Predictions of a model fitted to DFT for real and hypothetical materials (not simulated directly).

With ML-DFT-r2SCAN, we obtain for Al3 Ba2 La4 Os9 (#83) a ρλ product along the least favorable axis of 45.0 ×10⁻¹⁶ Ω m². With ML-DFT-r2SCAN, we obtain for Hf4NbN5 (Immm) a ρλ product along the least favorable axis of 14.1 ×10⁻¹⁶ Ω m². With ML-DFT-r2SCAN, we obtain for Ge1 Ni4 Ti1 (#12) a ρλ product along the least favorable axis of 17.9 ×10⁻¹⁶ Ω m². Calculations on Sr3Co2Ga4 (C2/m) with ML-DFT-r2SCAN yield a ρλ product along the least favorable axis of 96 ×10⁻¹⁶ Ω m².